Neural-network predictions for real and hypothetical materials (not calculations).

formula, symmetry, theory, electron effective mass [m_0]
Ba5TaN5, C2/m, ML-r2SCAN meta-GGA, 0.7
Ca3SnI8, P-1, ML-r2SCAN+U+rVV10, 0.9
Nb2CaO6, "P-31m, trigonal", ML-r2SCAN meta-GGA, 4
Al2ZnSrS5, "Pna21, orthorhombic", ML-r2SCAN meta-GGA, 0.5
MgBa13H6O11, "P3121, trigonal", "ML-HSE06 with spin-orbit coupling where it matters, over all directions", 1.5
SrPdF6, R-3m, ML-r2SCAN meta-GGA, 2.2
SnAsP, "Pbam, orthorhombic", ML-r2SCAN+rVV10, 0.27
PdRb2ICl3, "Amm2, orthorhombic", ML-r2SCAN+rVV10, 0.9
MgBe2P2O8, "P-3, trigonal", ML-r2SCAN meta-GGA, 0.5
C32H28Br2CuN4, "P-1, triclinic", ML-r2SCAN+rVV10, 19
Tl20At2I3Br15, C2, ML-r2SCAN+rVV10, 0.4
C3H7MnNO7, "P212121, orthorhombic", ML-r2SCAN+U, 10
Al4CaO7, "Pmn21, orthorhombic", ML-r2SCAN meta-GGA, 0.5
Rh5FrS8, "C2/m, monoclinic", ML-r2SCAN meta-GGA, 1.6
Rb2Li2P2S6, C2/m, ML-r2SCAN meta-GGA, 0.6
InLaN2, "I-42d, tetragonal", ML-r2SCAN meta-GGA, 0.27
TiY2O2N2, "R3m, rhombohedral", "ML-r2SCAN, without spin-orbit coupling, over all directions", 0.9
BiNaRb2Cl6, "Fm-3m, cubic", ML-r2SCAN+rVV10, 0.7
CsClO3, "Pmn21, orthorhombic", ML-r2SCAN meta-GGA, 1.8
VRb7I3N11, "F-43m, cubic", ML-r2SCAN+rVV10, 5
O8H10N4, "P21/c, monoclinic", ML-r2SCAN+rVV10, 10
Al2Sr3O6, "R-3, rhombohedral", ML-r2SCAN meta-GGA, 0.5
GeBr2Cl2, "F-43m, cubic", ML-r2SCAN+rVV10, 0.6
MgZrV2O8, P-3m1, ML-r2SCAN meta-GGA, 1.9